Estimates, from a fitted model

Note that the room-temperature ML-estimated static dielectric constant of B2Te3 is 11.8.

Similarly, the ML-estimated zero-frequency dielectric constant of Ca2H3I is 11.2.

The ML-estimated dielectric constant of Sr2LaPO6 (room temperature) is 24.